Bi2In4S9 (001) (P21/m) on top of Sr3SiO (001) (Pnma), lattice match 2 was studied in ML-r²SCAN+rVV10 with HSE06 band edges, where its CBO (Bi2In4S9 relative to Sr3SiO) equals -0.43 eV. Within ML-r²SCAN+rVV10 with HSE06 band edges, ZnTe (110) (F-43m) on top of In2O3 (110) (Ia-3) is found to have a CBO (ZnTe relative to In2O3) of 1.86 eV. Within ML-r²SCAN+rVV10 with HSE06 band edges, RuS2 (100) (Pa-3) on top of As2Te3 (001) (C2/m) is found to have a CBO (RuS2 relative to As2Te3) of 0.17 eV. Bi2O2Te (103) (I4/mmm) on top of ZrO2 (110) (Fm-3m) was studied in ML-r²SCAN+rVV10 with HSE06 band edges, where its CBO (Bi2O2Te relative to ZrO2) equals -2.09 eV. BaO (100) (Fm-3m) on top of ScPdSb (110) (F-43m) was studied in ML-r²SCAN+rVV10 with HSE06 band edges, where its CBO (BaO relative to ScPdSb) equals -0.06 eV. SnF3 (100) (Fm-3m) on top of AlInAs2 (100) (P-4m2) [zincblende (110)] was studied in ML-r²SCAN+rVV10 with HSE06 band edges, where its CBO (SnF3 relative to AlInAs2) equals -0.04 eV. SrAgP (10-10) (P63/mmc) on top of Ba2Bi2O5 (100) (P21/c) was studied in ML-r²SCAN+rVV10 with HSE06 band edges, where its CBO (SrAgP relative to Ba2Bi2O5) equals 0.73 eV. Si3Ge (110) (P-4m2) [diamond structure (100)] on top of Bi2O2Se (103) (I4/mmm) was studied in ML-r²SCAN+rVV10 with HSE06 band edges, where its CBO (Si3Ge relative to Bi2O2Se) equals 1.00 eV. Within ML-r²SCAN+rVV10 with HSE06 band edges, CdGeAs2 (100) (I-42d) on top of ZnAl2Se4 (100) (I-4) is found to have a CBO (CdGeAs2 relative to ZnAl2Se4) of -1.23 eV. Within ML-r²SCAN+rVV10 with HSE06 band edges, LiF (100) (Fm-3m) on top of GaS (0001) (P63/mmc) is found to have a CBO (LiF relative to GaS) of 5.67 eV. MgO (100) (Fm-3m) on top of CdO (100) (Fm-3m) was studied in ML-r²SCAN+rVV10 with HSE06 band edges, where its CBO (MgO relative to CdO) equals 5.15 eV. Te (10-10) (P3121) on top of ZnIn2Se4 (001) (I-4), lattice match 2 was studied in ML-r²SCAN+rVV10 with HSE06 band edges, where its CBO (Te relative to ZnIn2Se4) equals -0.64 eV. Within ML-r²SCAN+rVV10 with HSE06 band edges, P-43m Cu3VS4(110) on Pnma GdGaO3(100), fit 2 (remark: 4f levels left out) is found to have a CBO (Cu3VS4 relative to GdGaO3) of -1.10 eV. BiO2 (100) (C2/c) on top of MgNb2O6 (100) (Pbcn) was studied in ML-r²SCAN+rVV10 with HSE06 band edges, where its CBO (BiO2 relative to MgNb2O6) equals -2.42 eV. Within ML-r²SCAN+rVV10 with HSE06 band edges, R3m InGaZnO4(11-20) on P312 SrGeTeO6(0001) is found to have a CBO (InGaZnO4 relative to SrGeTeO6) of -0.96 eV. Ba2OTe (001) (P4/nmm) on top of In2Ge2O7 (010) (C2/m) was studied in ML-r²SCAN+rVV10 with HSE06 band edges, where its CBO (Ba2OTe relative to In2Ge2O7) equals 1.04 eV.